According to ML-hybrid DFT (HSE06), the (110) surface of B1 Ta1 Te4 (I4_1/amd) (from the bulk band edges) has an ionization potential of 5.1 eV.
According to ML-r2SCAN+rVV10 with HSE06 band edges, β-W (111) on an AlN (0001)A substrate, coincidence cell 2 (remark: this method failed a lab check) has a ΦBn of 2.6 eV.
At the ML-r2SCAN with HSE06 band edges level, Ta(Ga) in gallium tantalate (P2/c) (remark: further charges may be stable) shows an acceptor level (0/−) above Ev of 4.9 eV.
At the ML-r2SCAN with HSE06 band edges level, Mg(Ca) in calcium silicon nitride (Pna2_1) (remark: further charges may be stable) shows an acceptor level (0/−) above Ev of 4.3 eV.
According to ML-r2SCAN+rVV10 with HSE06 band edges, TiAl (101) on a Ca3SnO (100) substrate, coincidence cell 2 (remark: this method failed a lab check) has a ΦBn of 0.7 eV.
At the ML-r2SCAN with HSE06's shift level, amorphous Al59Zr17Ca16Zn8 oxide (remark: a learned potential made the glass; this method failed a lab check) shows an estimated Tauc band gap of 5.5 eV.
According to ML-r2SCAN with HSE06 band edges, La(Ca) in calcium metaphosphate (Cc) (remark: further charges may be stable) has a donor level (+/0) above Ev of 6.1 eV.
According to ML-DFT (r2SCAN), IrV on amorphous HfO2 (remark: a learned potential made the glass) has a work of separation with slabs frozen at the interface geometry of 3.2 J/m2.